junction between In₀.₁₈₇₅Al₀.₄₃₇₅Ga₀.₃₇₅As₀.₃₇₅Sb₀.₆₂₅ and ZnS₁₋ₓTeₓ (x = 0.875), (001) orientation, at the in-plane lattice constant of GaAs; ML-HSE06+SOC (remark: this method failed a lab check); conduction band discontinuity ΔEc (positive if higher in ZnS₀.₁₂₅Te₀.₈₇₅): 0.28 eV
Zn0.5Cd0.5S/In0.1875Al0.8125P on GaAs(110); ML-HSE06+SOC (remark: this method failed a lab check); conduction band discontinuity ΔEc (positive if higher in In₀.₁₈₇₅Al₀.₈₁₂₅P): 0.38 eV